Machine-learning estimates, not calculations

{"formula": "P6_3/mmc Ru(10-10)/C2/m As2Te3(100)", "xc": "ML-r2SCAN+rVV10", "remark": "this method failed a lab check: work of separation", "work of separation per unit area [J m⁻²]": 2.87}
{"formula": "P63mc CuI(10-10) on Fm-3m SrF2(111)", "xc": "ML-r2SCAN+rVV10", "work of separation per unit area [J m⁻²]": 0.28}
{"formula": "Pm-3m Ti3AlN(100)/F-43m GaAs(110)", "xc": "ML-r2SCAN+rVV10", "remark": "this method failed a lab check: work of separation", "work of separation per unit area [J m⁻²]": 1.72}
{"formula": "Pnnm RuSb2(101)/I4/mmm Ba3In2O6(001)", "xc": "ML-r2SCAN+rVV10", "work of separation per unit area [J m⁻²]": 0.86}